{"formula": "Ce2Ge3O9", "sg": "P-1, no. 2", "xc": "ML-r2SCAN+U+rVV10", "band-gap shift per unit pressure [meV/GPa]": -14}
{"formula": "ordered K0.5Na1.5AuBi", "sg": "Pm, no. 6", "xc": "ML-r2SCAN+rVV10", "band-gap shift per unit pressure [meV/GPa]": -24}
{"formula": "Mg2ScTaN4", "sg": "Pmn21", "xc": "ML-r2SCAN", "band-gap shift per unit pressure [meV/GPa]": 11}
{"formula": "ClCuGe9H7N3O2", "sg": "P-1, no. 2", "xc": "ML-r2SCAN+rVV10", "band-gap shift per unit pressure [meV/GPa]": -103}
{"formula": "LiOs3SSe7Y", "sg": "P-1, no. 2", "xc": "ML-r2SCAN", "band-gap shift per unit pressure [meV/GPa]": -2}
{"formula": "Na2Nb4O11", "sg": "Cc, no. 9", "xc": "ML-r2SCAN", "band-gap shift per unit pressure [meV/GPa]": 9}
{"formula": "Cu2MnO4Sn", "sg": "P-3m1, no. 164", "xc": "ML-r2SCAN+U", "band-gap shift per unit pressure [meV/GPa]": 17}
{"formula": "F6Fr3N3O9Sb2", "sg": "C2/c, no. 15", "xc": "ML-r2SCAN", "band-gap shift per unit pressure [meV/GPa]": -121}
{"formula": "H4MgN4O6", "sg": "C2/c, no. 15", "xc": "ML-r2SCAN", "band-gap shift per unit pressure [meV/GPa]": -47}
{"formula": "CuO10P2V2", "sg": "P2_1/c, no. 14", "xc": "ML-r2SCAN+U", "band-gap shift per unit pressure [meV/GPa]": -12}
{"formula": "ordered SrSn0.5Ge0.5Se2", "sg": "P2/m, no. 10", "xc": "ML-r2SCAN+rVV10", "band-gap shift per unit pressure [meV/GPa]": -15}
{"formula": "BaO7P2Pd", "sg": "Pnma, no. 62", "xc": "ML-r2SCAN", "band-gap shift per unit pressure [meV/GPa]": -12}
{"formula": "Cs12Te9As3P", "sg": "P63/mmc", "xc": "ML-r2SCAN+rVV10", "band-gap shift per unit pressure [meV/GPa]": -23}
{"formula": "BiGaMgTe4", "sg": "Cm, no. 8", "xc": "ML-r2SCAN+rVV10", "band-gap shift per unit pressure [meV/GPa]": -22}
{"formula": "Ge3Mo3O24Rb6Y4", "sg": "Pnma, no. 62", "xc": "ML-r2SCAN", "band-gap shift per unit pressure [meV/GPa]": -6}
{"formula": "InCrO4F", "sg": "C2/m", "xc": "ML-r2SCAN", "band-gap shift per unit pressure [meV/GPa]": 16}
{"formula": "InLa2O7Sb", "sg": "Imma, no. 74", "xc": "ML-r2SCAN", "band-gap shift per unit pressure [meV/GPa]": 40}
{"formula": "AgC5KNaO4", "sg": "P2_1/c, no. 14", "xc": "ML-r2SCAN+rVV10", "band-gap shift per unit pressure [meV/GPa]": -15}
{"formula": "K3PaO4", "sg": "P63", "xc": "ML-r2SCAN", "band-gap shift per unit pressure [meV/GPa]": 18}
{"formula": "CaMn3O7", "sg": "R-3, no. 148", "xc": "ML-r2SCAN+U+rVV10", "band-gap shift per unit pressure [meV/GPa]": 12}
{"formula": "BaNa4Te3", "sg": "Aea2, no. 41", "xc": "ML-r2SCAN+rVV10", "band-gap shift per unit pressure [meV/GPa]": 24}
{"formula": "SrCaMnTe3", "sg": "Cmcm", "xc": "ML-r2SCAN+rVV10", "band-gap shift per unit pressure [meV/GPa]": -77}
{"formula": "Ba4CaCo2Mn5O18", "sg": "Pbca, no. 61", "xc": "ML-r2SCAN+U", "band-gap shift per unit pressure [meV/GPa]": 11}
{"formula": "IrP3", "sg": "P-1, no. 2", "xc": "ML-r2SCAN", "band-gap shift per unit pressure [meV/GPa]": 0}
{"formula": "PdS3Sn", "sg": "C2/m, no. 12", "xc": "ML-r2SCAN+rVV10", "band-gap shift per unit pressure [meV/GPa]": -82}
{"formula": "beta-CuH4O4P2", "xc": "ML-r2SCAN+rVV10", "band-gap shift per unit pressure [meV/GPa]": -37}
{"formula": "AsGaSeSi", "sg": "C2/m, no. 12", "xc": "ML-r2SCAN", "band-gap shift per unit pressure [meV/GPa]": -186}
{"formula": "Sr4OF6", "sg": "P63mc", "xc": "ML-r2SCAN", "band-gap shift per unit pressure [meV/GPa]": 51}
{"formula": "Cs2O4S", "sg": "Pnma, no. 62", "xc": "ML-r2SCAN", "band-gap shift per unit pressure [meV/GPa]": 191}
{"formula": "Rb2TeF8", "sg": "Imm2", "xc": "ML-r2SCAN", "band-gap shift per unit pressure [meV/GPa]": -36}
{"formula": "InLuO3", "sg": "P6_3cm, no. 185", "xc": "ML-r2SCAN+rVV10", "band-gap shift per unit pressure [meV/GPa]": 15}
{"formula": "BaGe2O9RuTa", "sg": "P2_1, no. 4", "xc": "ML-r2SCAN", "band-gap shift per unit pressure [meV/GPa]": 1}